Y4CoOS6 [Pmn21]
functional: ML-DFT-HSE06
electronic dielectric constant: 6.1

AlGaAs2(110)–ErGa2 interface
functional: ML-DFT-r2SCAN
interface energy per unit area: 0.4 J m⁻²

V2B3 on GaN(000-1)
functional: ML-r2SCAN with HSE06 band edges
remark: this method failed a lab check
n-SBH: 0.6 eV

β-Al0.25In0.25Ga1.5O3–β-Ga1.25Al0.75O3 heterointerface on β-AlIn0.5Ga0.5O3(−201)
functional: an ML model of a dielectric-dependent hybrid + spin-orbit coupling
remark: this method failed a lab check
ΔEc (β-Al0.75Ga1.25O3 relative to β-Al0.25In0.25Ga1.5O3): 0.4 eV

Ba2Bi2O5 [No. 11], Ba self-interstitial, in the growth that favours it most
functional: ML-r2SCAN with HSE06 band edges
remark: further charges may be stable
E_form (EF at midgap): 2.3 eV

Y12MgCo6Ni [No. 71]
functional: ML-DFT-r2SCAN
E_f: -0.1 eV/atom

TiSi2(111) (Fddd)/tetragonal GeO2(110) stack
functional: ML-r2SCAN+rVV10 with HSE06 band edges
remark: this method failed a lab check
n-SBH: 0.3 eV

(20-1) Ga4TiO8 surface [No. 12]
functional: ML-DFT-r2SCAN
O adsorption energy (r2SCAN): 3.0 eV

Ga0.625Al0.375As–In0.3125Ga0.6875As0.3125P0.6875 heterointerface on GaSb(001)
functional: ML-HSE06 + spin-orbit coupling
remark: this method failed a lab check
ΔEc (In0.3125Ga0.6875As0.3125P0.6875 relative to Al0.375Ga0.625As): -0.1 eV

SrSnO3–K0.5Na0.5Ta0.25Nb0.75O3 heterointerface on CaZr0.5Ge0.5O3(001)
functional: an ML model of a dielectric-dependent hybrid + spin-orbit coupling
remark: this method failed a lab check
ΔEc (K0.5Na0.5Ta0.25Nb0.75O3 relative to SrSnO3): -0.9 eV

MgSn4Te5 [No. 166]
functional: ML-r2SCAN+rVV10
remark: without LO-TO splitting
highest Γ-point phonon frequency: 187 cm-1

(110) La3BeTiN2 surface [No. 123]
functional: ML-DFT-r2SCAN
WF: 2.4 eV

Ba2SnWO6 [I4/mmm]
functional: ML-r2SCAN+U
E_f: -2.5 eV/atom

V4Ti2Al3N3 [C2/c]
functional: ML-DFT-r2SCAN
plasma energy: 2.5 eV

Ta3Al13Fe4Mo12 [Pmmm], (010) surface
functional: ML-DFT-r2SCAN
WF: 4.4 eV

Mn2SiS4 [No. 121]
functional: ML-r2SCAN+rVV10
remark: without LO-TO splitting
highest Γ-point phonon frequency: 496 cm-1